Machine-learning estimates for possibly hypothetical materials:

Cmmm Ta5B6(010) on I4/mmm Bi2O2Se(112) by ML-r2SCAN+rVV10 with HSE06 band edges (remark: this method failed a lab check) => Schottky barrier Φn -0.5 eV
K₂TiSi₆O₁₅ (No. 4) by ML-GW (G0W0@r2SCAN) => estimated energy band gap 7.4 eV
tetragonal zirconia-structured hafnium oxide (001)–thallium(0001) interface by ML-r2SCAN+rVV10 (remark: this method failed a lab check) => W_sep 0.4 J/m²
MnFeSi₅ (No. 38), Mn diffusion via vacancies, path: the easiest by ML-r2SCAN on a learned potential's paths => migration energy ΔEm 2.6 eV
Al₉Sn₂BiAs₆(100) slab (No. 5) by ML-r2SCAN => O adsorption energy (r2SCAN) -1.1 eV
Mg₂HgCd₂Se₅(001) slab (No. 119) by ML-r2SCAN+rVV10 => ionisation energy 6.1 eV
Cu₃Ge₃Al₄(110) slab (No. 229) by ML-r2SCAN => WF 4.4 eV
BaAc₆In₂O₁₃ (No. 206) by ML-r2SCAN0 => ion-clamped dielectric constant 3.5